Approximate values: calculated results with some random noise added.

The entry for Sc on Al's site next to interstitial H in wurtzite AlN (P63mc) records the approximate hybrid DFT (HSE06) metastable Ec − ε(0/+1) as about 1.25 eV.
The approximate DFT (r2SCAN) data give the migration energy barrier along the [0 0 1] direction for interstitial germanium diffusion in trigonal SiO2 (P3221, α-quartz, 2+ charge state) as about 0.53 eV.
Within the approximate hybrid DFT (HSE06) approximation, the E_bind (EF at midgap, isolated defects minus complex) for a nitrogen atom occupying a carbon lattice site neighboring a scandium atom occupying a silicon lattice site (NC–ScSi) in 4H-SiC takes the value about 0.87 eV.
The approximate HSE06 + SOC value of the energy of segregation from the bulk for Sb for Si in plane 5 (site 1, with 4 Si as neighbours) at a contact of amorphous Pt0.50Si0.50 on Si, sample 1 is -0.39 eV.
For interstitial cobalt diffusion in trigonal La2O3 (P-3m1, hexagonal, 1+ charge state, unpaired electrons: 2), the migration barrier within the (0 0 1) plane at the approximate hybrid DFT (HSE06) level of theory is about 1.03 eV.
If approximate hybrid DFT (HSE06) is used for a fluorine atom occupying an oxygen lattice site neighboring a zirconium atom occupying an aluminum lattice site (FO–ZrAl) in corundum (Al2O3), the resulting ε(0/+1) − Ev is about 6.47 eV.
